crystal & space group & case & method & remark & result \\
\hline
Be₂Na₃P₃Zn & Cmcm, orthorhombic & - & ML-r2SCAN & - & bulk modulus 51.0 GPa \\
As₆BaO₂₄Po₄ & R3̄, rhombohedral & Nb_Po, at the allowed chemical potentials that minimize its formation energy & ML-r²SCAN with HSE06 band edges & further charges may be stable & energy of defect formation with the Fermi level at the gap centre 1.31 eV \\
In₀.₁₂₅Ga₀.₈₇₅As₀.₅P₀.₅/AlP₀.₃₇₅As₀.₆₂₅ heterojunction, coherently strained to (001)-oriented GaAs & - & - & ML-HSE06 + spin-orbit coupling & this method failed a lab check & conduction-band offset (second layer minus the first layer) -0.21 eV \\
amorphous Ta₀.₃₈Ti₀.₃₂Nb₀.₂W₀.₁Ox & - & - & ML-r²SCAN+rVV10 & a learned potential made the glass & mass density ρm 5.71 g/cc \\
aluminum phosphide & F4̄3m, cubic & Cᵢ & an ML model of the study of a defect (r²SCAN, against HSE06's band edges) & further charges may be stable & formation energy of the defect with the Fermi level at mid-gap, under growth conditions that favour it 4.44 eV \\
KN₄PRaSi & Cmc2₁, orthorhombic & - & ML-r²SCAN+D4 & - & bulk modulus 93 GPa \\
amorphous Si-Hf-Al-O-N (cation ratio Si:Hf:Al = 49:29:22, N/(N+O) = 0.3) & - & - & ML-r²SCAN+rVV10 & a learned potential made the glass & mass density ρm 4.97 g/cc \\
aluminum sulfide(310) slab & C222₁, orthorhombic & - & ML-r2SCAN & - & IP 6.59 eV \\
amorphous Ag12Sb6Zn82 & - & - & ML-r²SCAN+rVV10 & a learned potential made the glass & ΔEf 0.09 eV atom⁻¹ \\
InN₂Ta & Pna2₁, orthorhombic & - & ML-GW (G₀W₀@r²SCAN) & - & predicted band gap Eg 2.29 eV \\
In₂Pd₆Te(101̄0) slab & P6̄2m, hexagonal & - & an ML model of the study of adsorption in HSE06+D4 (starting from r²SCAN's structures) & - & hydrogen adsorption energy E_ads at the HSE06-D4 level -0.60 eV \\
Ga6PdRh2Au & Pmmm & (010) surface & ML-r2SCAN & - & E_vac − EF 4.56 eV \\
CdTe₀.₉₃₇₅Se₀.₀₆₂₅/Mg₀.₂₅Cd₀.₇₅Te heterojunction, coherently strained to (110)-oriented CdTe & - & - & ML-HSE06 + spin-orbit coupling & this method failed a lab check & conduction-band offset (second layer minus the first layer) 0.30 eV \\
Pt₅Si₂ & Ibam, orthorhombic & - & ML-r²SCAN+rVV10, quasi-harmonic to first order & - & r²SCAN orientation-averaged coefficient of linear thermal expansion at room temperature 8.6 ×10⁻⁶ K⁻¹ \\
La₃Se₄ & I4̄3d, cubic & La_Se + Se_La antisite pair, charge: 0 & ML-r²SCAN+rVV10 & - & close anti-site pair energy 6.18 eV \\
amorphous Si-Al-O-N (cation ratio Si:Al = 55:45, N/(N+O) = 0.11) & - & - & ML-r2SCAN & a learned potential made the glass & predicted Eg including tail states 3.89 eV \\
MoSi2-type Al₂Os & - & - & ML-r2SCAN & - & predicted band gap Eg 0.42 eV \\
ordered K₁.₅Na₀.₅Zn₆O₇ & Pm, monoclinic & - & ML-r2SCAN & - & hole effective mass 2.61 m_e \\
UIrZn2 & P21/m & (120) surface & ML-RPBE & - & RPBE ΔE_ads(*H) -0.31 eV \\
HfIn₄Mo(110) slab & Pnma, orthorhombic & - & ML-LDA & - & surface energy γ 1.15 J/m^2 \\
Bi₂O₅Ru & P6̄, hexagonal & - & ML-r²SCAN+rVV10 & - & predicted band gap Eg 0.08 eV \\
SiSr₂Zn₅ & Cmcm, orthorhombic & - & ML-r²SCAN+D4 & - & bulk modulus 54 GPa \\
Ra3Ta4Nb2Co3O21 & P-3m1 & - & ML-r2SCAN & - & elastic shear modulus 77 GPa \\
In0.3125Al0.6875Sb/GaSb on In0.3125Ga0.6875Sb(001) & - & - & ML-HSE06 + spin-orbit coupling & this method failed a lab check & conduction-band offset (second layer minus the first layer) -0.69 eV \\